Surrogate-model predictions

crystal; space group; case; functional; migration barrier [eV]
O₂Sn; P4₂/mnm; interstitial N diffusion, rutile, 2+ charge state; ML-r²SCAN; 1.05
AlAs; F-43m; Li migration by the vacancy mechanism, zinc-blende, on Al's site, paired with a vacancy of Al, charge -5; estimated r²SCAN; 1.68
ZnTe; F-43m; Mo migration by the interstitial mechanism, zinc-blende, charge 0; estimated r²SCAN; 1.05
OZn; -; interstitial Mn diffusion, neutral charge state; estimated r²SCAN; 0.59
Se₂W; P6₃/mmc; interstitial As diffusion, bulk 2H, neutral charge state; ML-predicted r²SCAN; 0.75
SZn; F-43m; vacancy-mediated As diffusion on the S sublattice, zinc-blende, 1- charge state; estimated r²SCAN; 2.6
InP; F-43m; Ru migration by the interstitial mechanism, zinc-blende, charge +2; estimated r²SCAN; 1.28
GaP; -; interstitial Br diffusion, 3+ charge state; ML-r²SCAN; 1.68
O₂Ti; I4₁/amd; interstitial vanadium diffusion, anatase, 2+ charge state; ML-estimated HSE06; 1.28
GeO₂; P4₂/mnm; interstitial Mo diffusion, rutile, 4+ charge state; estimated r²SCAN; 1.81
Al₂O₃; R-3c; vacancy-mediated Si diffusion on the O sublattice, corundum, 2- charge state; estimated HSE06; 5.11
SiC; F-43m; Ba migration by the vacancy mechanism, 3C, on Si's site, paired with a vacancy of Si, charge -2; ML-estimated r²SCAN; 4.04